compound  space group  system  theory  remark  ionization energy [eV]
TlBiMo2O8 (100) surface  P4/nnc  from the bulk band edges  ML-hybrid DFT (HSE06)  -  7.97
CaAgSeF (100) surface  P4/nmm  from the bulk band edges  ML-DFT (r2SCAN)  -  4.59
KNa2GaO3 (101) surface  Pnma  from the bulk band edges  ML-DFT (r2SCAN)  -  3.82
RuSO4 (110) surface  Cmcm  from the bulk band edges  ML-r²SCAN+U  -  6.77
TiGe2TeO8 (111) surface  Cm  from the bulk band edges  ML-hybrid DFT (HSE06)  -  7.65
KTbCr2Se9S2 (111) surface  P21  from the bulk band edges  ML-hybrid DFT (HSE06)  4f levels left out  5.63
AsTeSe2 (110) surface  C2/c  from the bulk band edges  ML-hybrid DFT (HSE06)  -  5.41
Rb2PbCr2O8 (01-12) surface  R-3m  from the bulk band edges  ML-hybrid DFT (HSE06)  -  6.98
K2Ti6O13 (010) surface  C2/m  from the bulk band edges  ML-hybrid DFT (HSE06)  -  7.21
MgSe (10-12) surface  P3221  from the bulk band edges  ML-r²SCAN+rVV10  -  6.18
Sr2Ca2As6O19 (113) surface  Fmm2  from the bulk band edges  ML-hybrid DFT (HSE06)  -  8.68
Hg2MgSeS2 (100) surface  Cmc21  from the bulk band edges  ML-hybrid DFT (HSE06)  -  6.33
Cs2LiFe3F12 (10-110) surface  R-3m  from the bulk band edges  ML-r²SCAN+U  -  8.26
Mg2HgSe3 (010) surface  Cc  from the bulk band edges  ML-r²SCAN+rVV10  -  6.32
Y6NbO12 (010) surface  P21/c  from the bulk band edges  ML-DFT (r2SCAN)  -  5.14
KMnO4 (101) surface  I41/a  from the bulk band edges  ML-hybrid DFT (HSE06)  -  7.86